# Predictions of a model fitted to DFT for possibly hypothetical materials (not first-principles results)

a-Al₂₆.₈Te₄.₂Ti₃.₈Hf₃O₆₂.₂ | ML-r2SCAN with HSE06's shift (remark: a learned potential made the glass; this method failed a lab check) | real part of the refractive index at 633 nm 1.864
triclinic CuTi(IO₄)₂ (P1̄) | ML-r2SCAN+U | magnetization 0.021 T
NaCl(100) (Fm3̄m)/AlN(101̄0) (P6₃mc) heterostructure | ML-r2SCAN+rVV10 with HSE06 band edges | barrier height for electrons going from AlN to NaCl -1.02 eV
trigonal K₅Mg₃Ga₃Cl₂F₂₀ (P3̄1c) | ML-r2SCAN | splitting between the lowest and second-lowest conduction bands 0.20 eV
tetragonal Eu₂SiO₃I₂ (I4/m), at 300 K | ML-r2SCAN | 90% thermal conductivity accumulation frequency 164 cm-1
monoclinic Sr₂ScAl₃O₈ (P2₁) | ML-r2SCAN+U and HSE06 | hydrostatic piezoelectric strain coefficient (magnitude) 3.93 pC/N
FeAs4 (C2221), W on As's site, in the growth that favours it most | ML-r2SCAN with HSE06 band edges (remark: further charges may be stable) | formation energy E_f of the defect with charge 0 for a Fermi level at the top of the valence band 3.48 eV
cubic Co₂HfGa (Fm3̄m) | ML-r2SCAN | v_l 5.17 km/s
CsNaLaTaO5 (P4/nmm), at 300 K | ML-r2SCAN | lattice component of thermal diffusivity 1.27 mm²/s
monoclinic C₁₂H₁₆Ni₃P₁₆O₂ (C2/m) | ML-r2SCAN+rVV10 | energy offset ΔE to the next same-spin valence band 0.048 eV
Zn8Ni8Sn7Ge (P6/mmm) | ML-r2SCAN | atomic volume 16.2 Å³ per atom
hexagonal Ca₃RuGa₃Si₂ (P6̄2m) | ML-r2SCAN | reflectance at a wavelength of 650 nm 49.6 %
rhombohedral SbSiO₃ (R3̄) | ML-r2SCAN+rVV10 and r2SCAN | hole polaron effective mass 0.62 m₀
NiAs(101̄1) (P6₃/mmc) with a TiC(100) (Fm3̄m) overlayer, fit 4 | ML-r2SCAN+rVV10 | V_CPD -0.13 eV
NaTaH2Cl8 (P-1) | ML-r2SCAN+rVV10 | estimated minimum vertical band gap in the presence of SOC 3.15 eV
orthorhombic SrNiAg₃ (Cmcm) | ML-r2SCAN | dip reflectance 55.0 %